titanium silicide (Ti₂Si) (I4/mcm, tetragonal) by ML-r2SCAN (remark: without LO-TO splitting) => highest optical phonon frequency at Γ 442 cm^-1